Machine-learning estimates, not calculations

Calculations on the complex formed by a native O interstitial and Cu at the Hf position in monoclinic HfO₂ [P2₁/c] with ML-HSE06 yield an E_bind for Cu(Hf)⁻ + Oᵢ⁰ -> (Cu(Hf)–Oᵢ)⁻ (> 0 is attractive) of 1.13 eV.